Machine-learning estimates, not calculations

crystal & case & functional & binding energy (positive if they attract) (Be_i(+2) + O_i(+1) → Be_i–O_i(+3)) [eV] \\
\hline
m-HfO2 & Be_i-O_i pair & ML-estimated HSE06 & -0.38 \\